Read every value below as a machine-learned estimate of what the stated method would give, not as a calculation or measurement. Some random noise has been added.

The ML-predicted r2SCAN meta-GGA interfacial segregation energy for a single C atom replacing Si at the plane of contact between yttrium monotelluride and silicon(111) (remark: an idealized interface) is 0.0 eV.
Using ML-predicted r2SCAN meta-GGA, we find that the bulk-to-interface segregation energy for an interstitial Au atom at the boundary between silicon(111) and a film of strontium (remark: an idealized interface) is -4.12 eV.
If ML-predicted r2SCAN meta-GGA is used for a substitutional Se atom at the junction of Er₃Si₅ and germanium(100) (remark: an idealized interface), the resulting best-site segregation energy is -3.0 eV.
For Se on the Ge sublattice located at the germanium(100)/a-Al₂Si₂O₇ boundary (remark: an idealized interface; a learned potential made the glass), the segregation energy (minimum dopant energy over interface sites minus its energy within the semiconductor) expected from ML-predicted r2SCAN meta-GGA is about -2.8 eV.
Estimated segregation energy (negative when the best interface site is more stable than a site inside the semiconductor) for an interstitial N atom at the interface between titanium trialuminide (D022) and silicon(111) (remark: an idealized interface) (ML-predicted r2SCAN meta-GGA): -1.6 eV.
